Estimated by a model fitted to DFT

| Compound | Symmetry | System | Method | Remark | Result |
|---|---|---|---|---|---|
| ordered Hf₀.₅Zr₀.₅O₂ | Pc, no. 7 | Zr vacancy neighboring Sr substituting for Zr, ordered alloy | ML-predicted hybrid DFT (HSE06) | shallow levels aren't counted | transition level below conduction band (-4/-6) 3.07 eV |
| tetragonal SrTiO3 | I4/mcm | C on O's site next to interstitial Co | ML-estimated hybrid DFT (HSE06) | shallow levels aren't counted | transition level below conduction band (+7/+5) 1.59 eV |
| HfO2 | Pca21 | F on O's site next to La on Hf's site | ML-estimated hybrid DFT (HSE06) | shallow levels aren't counted | transition level below conduction band (+2/+1) 5.66 eV |
| 4H-SiC | P63mc | Al on C's site next to Zn on C's site | ML-estimated hybrid DFT (HSE06) | shallow levels aren't counted | transition level below conduction band (-2/-3) 0.37 eV |
| monoclinic Ga₂O₃ | - | Te substituting for O neighboring N substituting for O | surrogate hybrid DFT (HSE06) | shallow levels aren't counted | transition level below conduction band (+1/-1) 1.57 eV |
| cubic In₂O₃ | - | In vacancy neighboring Te substituting for O | ML-estimated hybrid DFT (HSE06) | shallow levels aren't counted | transition level below conduction band (0/-1) 0.21 eV |
| wurtzite GaN | - | Ni interstitial defect neighboring Hf substituting for Ga | estimated hybrid DFT (HSE06) | shallow levels aren't counted | transition level below conduction band (+2/+1) 1.94 eV |
| cubic InP | F-43m, no. 216 | Y substituting for In neighboring antisite P on the In sublattice | ML-estimated hybrid DFT (HSE06) | shallow levels aren't counted | transition level below conduction band (+2/+1) 0.41 eV |
| α-quartz SiO₂ | P3₂21, no. 154 | Cr interstitial defect neighboring Zr substituting for Si | surrogate hybrid DFT (HSE06) | shallow levels aren't counted | transition level below conduction band (0/-1) 0.86 eV |
| ZnTe | F-43m, no. 216 | Fe interstitial defect neighboring antisite Te on the Zn sublattice | ML-estimated hybrid DFT (HSE06) | shallow levels aren't counted | transition level below conduction band (+2/+1) 1.98 eV |
| Si2N2O | Cmc21 | Cd on Si's site next to O on N's site | ML-hybrid DFT (HSE06) | shallow levels aren't counted | transition level below conduction band (+1/0) 6.29 eV |
| zinc-blende GaP | F-43m, no. 216 | H interstitial defect neighboring Re substituting for Ga | ML-hybrid DFT (HSE06) | shallow levels aren't counted | transition level below conduction band (0/-1) 0.83 eV |